Rough figures, taken from calculations and perturbed at random.

The approximate DFT (r2SCAN) number for the minimum segregation energy of the Cd impurity in Ag at T = 550 K is about -0.3 eV.
Result for the P dopant occupying void site 1, surrounded by 1 Ti, 2 Ge and 4 Si atoms, in the film of amorphous-Ti0.50(Si,Ge)0.50-on-Si0.5Ge0.5 contact sample 14, approximate r²SCAN (Ansatz, on VASP's structure) level, segregation energy ΔE_seg vs. bulk: 0.87 eV.
With approximate HSE06 + SOC, the CBO (InAs − Al0.875Ga0.125Sb) for the junction between Ga0.125Al0.875Sb and InAs, coherently strained to (001)-oriented GaSb is -1.5 eV.
Here the bulk-to-interface segregation energy ΔE_seg (In0.25Ga0.75As bulk reference) for C substituting for As at the In0.25Ga0.75As/GaAs(001) heterointerface (0.78 x 10^14 cm^-2) is given by approximate DFT (r2SCAN) as about 0.02 eV.
The approximate HSE06 + SOC result for the VBO (Hg0.5Zn0.375Mg0.125S − MgS) of the junction between Hg0.5Zn0.375Mg0.125S and MgS, coherently strained to (001)-oriented GaAs is 0.94 eV.
For In0.1875Al0.3125Ga0.5As/In0.125Al0.875As on GaAs(001), approximate HSE06 + SOC gives the CBO (In0.125Al0.875As − In0.1875Al0.3125Ga0.5As) as about 0.00 eV.
Entry for Cu (interstitial) at the boundary between the Si0.5Ge0.5 layer and the underlying Si(111) (0.65 x 10^14 cm^-2) (remark: another sort of site lies lower; the alloy is an ordered stand-in): approximate DFT (r2SCAN) segregation energy from bulk Si = -0.07 eV.
In this work, the interfacial work of separation for HfSiO4(101) deposited on Ag2ZnSnS4(103) at the approximate r²SCAN+rVV10 level is 1.00 J m-2.
Evaluating the electron Schottky barrier for TiW(110) [bcc (110)] on a CdTe(110) substrate (remark: this method failed a lab check: a barrier's change between two metals on one substrate) with approximate r²SCAN+rVV10 with HSE06 band edges gives -0.5 eV.
Approximate DFT (r2SCAN) impurity energy in bulk Si0.5Ge0.5 relative to bulk germanium for Tl_Ge or Tl_Si at the Si0.5Ge0.5/Ge(001) heterointerface (1.55 x 10^14 cm^-2) (remark: the alloy is an ordered stand-in): 0.16 eV.
With exchange and correlation described by approximate DFT (r2SCAN), the bulk-to-interface segregation energy ΔE_seg (In0.5Ga0.5As bulk reference) for germanium sitting on gallium or indium sites where the In0.5Ga0.5As layer meets the underlying InP(001) (0.72 x 10^14 cm^-2) is 0.1 eV.
This section concerns O on N's site next to a vacancy of N in Si2N2O (Cmc21), whose metastable trap depth Ec − Et (+/2+) in approximate hybrid DFT (HSE06) is 4.10 eV.
